Estimated by a model fitted to DFT

According to ML-HSE06, Cu on Hf's site next to La on Hf's site in hafnon, HfSiO4 (remark: shallow levels aren't counted) has a thermodynamic charge transition level (+1/0) from the valence band of 0.29 eV.

According to ML-predicted HSE06, a complex of Ba in place of one Zr atom and N substituting for O in monoclinic ZrO2 has a charge-conserving binding energy for Ba_Zr(-2) + N_O(+2) → Ba_Zr–N_O(0) of 1.82 eV.